Surrogate-model predictions

Task: estimate the ML-predicted HSE06 result for Nb on Hf's site next to interstitial Na in monoclinic HfO2 in P21/c.
Answer: complex binding energy for Fermi level in the middle of the gap (positive = bound) -0.08 eV

Task: estimate the ML-predicted HSE06 result for the In(Ga)–K(Ga) pair in β-gallium(III) oxide in C2/m.
Answer: complex binding energy for neutral pair from neutral constituents (positive = bound) 0.09 eV

Q: What does ML-HSE06 give for the Cl(C)–Pt(Si) pair in 4H-silicon carbide in P6_3mc?
A: The complex binding energy for Fermi level in the middle of the gap (positive = bound) is 3.03 eV.

Task: estimate the ML-HSE06 result for Mn on Ga's site next to W on Ga's site in wurtzite GaN in P63mc.
Answer: complex binding energy for Fermi level in the middle of the gap (positive = bound) 1.27 eV